A fitted model's guesses for possibly hypothetical materials.

Crystal	Symmetry	Case	Theory	Remark	Result
amorphous As62Ge7Se31	-	-	ML-r2SCAN with HSE06's shift	a learned potential made the glass; this method failed a lab check	predicted optical gap E_opt from Tauc extrapolation 1.14 eV
CaAlCrO4(113) surface	No. 115	from the bulk band edges	ML-r2SCAN+U	-	VBM depth below vacuum 5.19 eV
amorphous 20.5Ga2O3-31.3SiO2-32.5ZnO-15.7SnO2 (mol%)	-	-	ML-r2SCAN+rVV10	a learned potential made the glass	mass density ρm 4.62 g/cc
Cu6Bi4S9	No. 1	Pb replacing Bi	ML-DFT-HSE06	further charges may be stable	ε(0/-) − Ev 0.00 eV
interface of InGaN (12.5% In) with AlN, strained to Al0.6875Ga0.3125N (10−10)	-	-	ML-HSE06 with spin–orbit coupling	this method failed a lab check	CBO (AlN relative to In0.125Ga0.875N) 1.55 eV
Ba2La2MgTi3O12(0001) surface	No. 166	-	ML-DFT-r2SCAN	-	specific surface energy 1.11 J m⁻²
Rh	No. 225	single titanium impurity atom	ML-DFT-r2SCAN	-	solution enthalpy referenced to the pure solute element -2.68 eV
Zn2Si2SbAs3	No. 5	P replacing Si	ML-DFT-HSE06	further charges may be stable	ε(+/0) − Ev 1.09 eV
CaMgInSiSb	P3m1	-	ML-DFT-r2SCAN	-	hole mass 0.271 m₀
PrMgSi2	No. 12	-	ML-DFT-r2SCAN	-	ρ(300 K) 35.4 μΩ cm
AuTaO4	No. 140	-	ML-DFT-r2SCAN	-	predicted bandgap 1.10 eV
ZnTiN2	No. 156	zinc–titanium anti-site defect pair, charge: 0	ML-DFT-r2SCAN	-	energy required to interchange two atoms on nearby lattice sites 0.62 eV